Learned estimates of DFT results (not calculations).

amorphous Si83Zn11Mg6 oxide by ML-r2SCAN meta-GGA (remark: a learned potential made the glass) -> static relative permittivity 4.68
amorphous As27Sc20Te53 by ML-r²SCAN+rVV10 (remark: a learned potential made the glass) -> gravimetric density 5.07 g/cm^3
amorphous aluminum lanthanum silicon oxide (Al$_{0.78}$La$_{0.19}$Si$_{0.03}$O$_{1.515}$) by an ML model of a learned potential -> specific mass 3.75 g/cm^3
Sr$_3$Ca$_2$Ag in P$\bar{1}$, no. 2, (10$\bar{2}$) face by ML-r2SCAN meta-GGA -> surface energy σ 0.42 J m-2
junction between Ca$_{0.5}$Pb$_{0.5}$TiO$_3$ and KTa$_{0.5}$Nb$_{0.5}$O$_3$ on BaTiO$_3$(001) by an ML model of a dielectric-dependent hybrid+SOC (remark: this method failed a lab check) -> valence band offset of Ca$_{0.5}$Pb$_{0.5}$TiO$_3$ with respect to KTa$_{0.5}$Nb$_{0.5}$O$_3$ 1.23 eV
Li4Ga2N in I41/amd by ML-r2SCAN meta-GGA -> bulk elastic modulus 53 GPa
tetragonal IrO$_2$ (100) on a rhombohedral MoS$_2$ (0001) substrate by ML-r²SCAN+rVV10 with HSE06 band edges (remark: this method failed a lab check) -> electron injection barrier 1.10 eV
Rb2(NH3)2C2 in C2/m, neutral N vacancy, N-rich by ML-r2SCAN meta-GGA -> energy of formation 2.01 eV
Pd (111)/Si$_3$N$_4$ (10$\bar{1}$0) (α-silicon nitride type) by ML-r²SCAN+rVV10 (remark: this method failed a lab check) -> separation work 2.45 J m-2
AgScIn$_2$O$_8$·2H$_2$O in P$\bar{1}$, no. 2 by ML-r2SCAN meta-GGA -> static k value 11.6
Mg3BiSb in P3m1 by ML-GW (G0W0@HSE06) -> predicted electronic band gap 0.76 eV
LuCo$_2$ in Fd$\bar{3}$m, no. 227 by ML-r²SCAN, quasi-harmonic to first order -> direction-averaged linear expansion coefficient α$_L$(300 K) computed with the r2SCAN functional 15.2 10⁻⁶/K
Ag in Fm-3m, dilute Ge solute by ML-r2SCAN meta-GGA -> solution enthalpy referenced to the pure solute element 0.46 eV
AlAs in F$\bar{4}$3m, no. 216, holmium atom occupying an aluminum lattice site (Ho$_{\mathrm{Al}}$), in the growth regime where the defect forms most readily by ML-r²SCAN with HSE06 band edges (remark: further charges may be stable) -> formation energy with the Fermi level at midgap 2.01 eV
Ta in Im$\bar{3}$m, no. 229, Ag as a dilute alloying solute by ML-r2SCAN meta-GGA -> solution enthalpy referenced to the pure solute element 1.00 eV
Zn$_3$Ni$_7$Bi$_2$Mo$_3$P$_9$ in R$\bar{3}$m, no. 166 by ML-r²SCAN+rVV10 -> predicted electronic band gap 0.00 eV